Estimates for ideal, clean interfaces

TaRu (101)/TaN (11-20) (P-6m2) / estimated r2SCAN+rVV10 / work of interfacial separation: 4.14 J m⁻²
Sr(001) on HfO2(100) (polar orthorhombic hafnia structure) / estimated r2SCAN+rVV10 (remark: this method failed a lab check: a work of adhesion's change between two substrates) / work of separation (WoS): 1.36 J m⁻²
Fm-3m DyH2(111) on I4/mmm Hf3Te2(001) / estimated r2SCAN+rVV10 / work of interfacial separation: 0.69 J m⁻²
K2PtS2 (001)/hexagonal MoTe2 (0001) / estimated r2SCAN+rVV10 / work of interfacial separation: 0.29 J m⁻²
hexagonal CdS (10-10)/SrMg2As2 (10-11) / estimated r2SCAN+rVV10 / work of interfacial separation: 0.7 J m⁻²
Ti3AlC2 (0001)/Os (10-11) / estimated r2SCAN+rVV10 / work of interfacial separation: 6.24 J m⁻²
CuZn (110)/SnO2 (100) (rutile structure) / estimated r2SCAN+rVV10 (remark: this method failed a lab check: a work of adhesion's change between two substrates) / work of separation (WoS): 1.22 J m⁻²
SrPd5 (11-21)/Te3SeO8 (001) / estimated r2SCAN+rVV10 (remark: this method failed a lab check: work of separation) / work of interfacial separation: 0.88 J m⁻²
Im-3m V(100) on P21/c As2Se3(010) / estimated r2SCAN+rVV10 (remark: this method failed a lab check: work of separation) / work of interfacial separation: 3.67 J m⁻²
Rb2Te (111)/Ba3V2O8 (0001) / estimated r2SCAN+rVV10 / work of interfacial separation: 0.71 J m⁻²
Mo2C (010)/YIr2 (110) / estimated r2SCAN+rVV10 / work of interfacial separation: 4.22 J m⁻²
MoSi2 (110)/MoSe2 (0001) / estimated r2SCAN+rVV10 (remark: this method failed a lab check: work of separation) / work of interfacial separation: 0.71 J m⁻²
Fd-3m Si(110) on Fm-3m RbI(110) / estimated r2SCAN+rVV10 / work of interfacial separation: 0.41 J m⁻²
P63/mmc Ti(0001) on Pmmn Cu3Sn(100) / estimated r2SCAN+rVV10 / work of interfacial separation: 3.59 J m⁻²
RuAl (110)/TaN-terminated Ta2N (10−11) (ε-Fe2N structure) / estimated r2SCAN+rVV10 (remark: this method has passed no lab check, and failed one on pairs that react) / work of separation (WoS): 3.35 J m⁻²
YCo5 (10-10)/MoSi2 (101) / estimated r2SCAN+rVV10 / work of interfacial separation: 4.59 J m⁻²